CoB2O4 (P1); ML-r2SCAN+U and PBEsol+U; high-frequency dielectric constant ε∞: 3.66
Sr2V4SnMo4O26 (P21/c); ML-r²SCAN; r2SCAN high-frequency relative permittivity: 3.85
calcium ferrite-type Sc₂SrO₄; ML-HSE06; high-frequency dielectric constant ε∞: 3.92
RbGeVS₅ (P1̄); ML-HSE06; high-frequency dielectric constant ε∞: 6.04